These calculated values have been blurred a little, so none is exact

At the approximate HSE06 level, a S–Mn defect pair (SN–MnGa) in wurtzite GaN shows an Eb (> 0 is attractive) for (Mn_Ga–S_N)⁰ formed from Mn_Ga⁻¹ + S_N⁺¹ of 0.89 eV.

At the approximate HSE06 level, a vacancy–C defect pair (VO–CO) in monoclinic HfO₂ (space group P2₁/c) shows an Eb (> 0 is attractive) for EF at midgap of 1.35 eV.